Estimated by a model fitted to DFT

Calculations on P63/mmc V2AlC(10-10) on P-6m2 MoC(10-11) with ML-estimated r2SCAN+rVV10 yield an ideal work of separation of 2.75 J m⁻².